Machine-learning estimates, not calculations

| Compound | Symmetry | System | Functional | Migration barrier [eV] |
|---|---|---|---|---|
| HfO2 | Pca21 | In migration by the vacancy mechanism, polar orthorhombic, on Hf's site, paired with a vacancy of Hf, charge -5 | ML-predicted r2SCAN meta-GGA | 2.41 |
| zinc blende GaSb | - | interstitial zirconium (Zr_i) diffusion, doubly positive | ML-r2SCAN meta-GGA | 1.54 |
| zinc blende CdTe | - | interstitial ruthenium (Ru_i) diffusion, triply positive | estimated r2SCAN meta-GGA | 0.98 |
| wurtzite BeO | - | interstitial germanium (Ge_i) diffusion, net charge 0 | ML-predicted r2SCAN meta-GGA | 0.95 |
| zinc blende ZnSe | - | interstitial aluminum (Al_i) diffusion, singly negative | estimated r2SCAN meta-GGA | 0.94 |
| monoclinic ZrO2 | - | interstitial aluminum (Al_i) diffusion, triply positive | surrogate HSE06 hybrid DFT | 2.23 |
| fluorite-type CoSi2 | - | diffusion of the Ni_Co-V_Co complex | ML-estimated r2SCAN meta-GGA | 2.54 |
| zinc blende BAs | - | interstitial vanadium diffusion, singly positive | ML-estimated r2SCAN meta-GGA | 2.48 |
| zinc blende GaP | - | diffusion of the Ni_Ga-V_Ga complex, doubly negative | ML-estimated HSE06 hybrid DFT | 2.21 |
| zircon-type ZrSiO4 | - | interstitial sulfur (S_i) diffusion, doubly positive | estimated r2SCAN meta-GGA | 1.33 |
| β-Ga2O3 | - | interstitial carbon (C_i) diffusion, doubly negative | ML-r2SCAN meta-GGA | 1.53 |
| HfZrO4 | Pc | Cu migration by the interstitial mechanism, ordered ferroelectric, charge +1 | ML-r2SCAN meta-GGA | 1.16 |